Estimated by a model fitted to DFT

estimated HSE06 predicts that In on Hf's site next to La on Hf's site in monoclinic HfO2 (remark: shallow levels aren't counted) has an energy of the 0/-2 transition above the valence band top of 1.31 eV.
surrogate HSE06 predicts that Ga on C's site next to a vacancy of Si in 4H-SiC [P63mc] has a binding energy (positive if they attract) (Ga_C(+1) + v_Si(0) → Ga_C–v_Si(+1)) of 3.96 eV.
ML-estimated HSE06 predicts that La on Hf's site next to interstitial Co in Hf0.5Zr0.5O2 in hafnia's polar orthorhombic form, with Hf and Zr in alternate (001) planes (remark: shallow levels aren't counted) has a E(0/-1) − E_VBM of 4.32 eV.
ML-estimated HSE06 predicts that the first-neighbour pair formed by the Y-on-Al substitution and the Fe_Al substitutional defect in α-Al2O3 [R-3c] has a charge-conserving binding energy for Fe_Al(+1) + Y_Al(0) → Fe_Al–Y_Al(+1) of 0.34 eV.
surrogate r2SCAN gives the 0 state of interstitial Re in monoclinic ZrO2 a long-range migration barrier of 2.66 eV.